# Learned estimates of DFT results for real and hypothetical materials (not first-principles results)

N<sub>Ca</sub> in cubic Ca<sub>4</sub>P<sub>6</sub>SN<sub>12</sub> (space group I-43m) was studied in ML-DFT-HSE06 (remark: further charges may be stable), where its transition level above valence band (0/-1) equals 1.7 eV.
Pb vacancy in BaMn2In2PbO10 (space group Cmcm) was studied in ML-r2SCAN with HSE06 band edges (remark: further charges may be stable), where its transition level above valence band (0/-1) equals 1.1 eV.
Within ML-r2SCAN with HSE06 band edges, N<sub>O</sub> in monoclinic Ca<sub>2</sub>YTaO<sub>6</sub> (space group P2<sub>1</sub>/c) (remark: further charges may be stable) is found to have a transition level above valence band (0/-1) of 2.2 eV.
Within ML-DFT-HSE06, vanadium replacing iron in orthorhombic Fe<sub>2</sub>P<sub>3</sub>O<sub>10</sub>Cl (space group Pmn2<sub>1</sub>) (remark: further charges may be stable) is found to have a transition level above valence band (0/-1) of 3.4 eV.
O<sub>I</sub> in rhombohedral antimony triiodide (SbI<sub>3</sub>) (space group R-3) was studied in ML-r2SCAN+rVV10 with HSE06 band edges (remark: further charges may be stable), where its transition level above valence band (0/-1) equals 0.6 eV.
Mg<sub>Ga</sub> in monoclinic BaGa<sub>2</sub>Ge<sub>2</sub>O<sub>8</sub> (space group P2<sub>1</sub>/c) was studied in ML-DFT-HSE06 (remark: further charges may be stable), where its transition level above valence band (0/-1) equals 1.2 eV.
Mg vacancy in Mg2CdF6 (space group Pbcn) was studied in ML-DFT-HSE06 (remark: further charges may be stable), where its transition level above valence band (0/-1) equals 1.6 eV.
Nb<sub>Mo</sub> in hexagonal molybdenum sulfide selenide (MoSeS) (space group P6<sub>3</sub>mc) was studied in ML-r2SCAN+rVV10 with HSE06 band edges (remark: further charges may be stable), where its transition level above valence band (0/-1) equals 0.1 eV.